Rough figures, taken from calculations and perturbed at random

Within approximate DFT-HSE06, the Al-Mg pair (Al_Ga–Mg_Ga) in β-Ga2O3 (C2/m) is found to have a binding energy (positive if they attract) (Al_Ga(0) + Mg_Ga(+1) → Al_Ga–Mg_Ga(+1)) of 0.19 eV.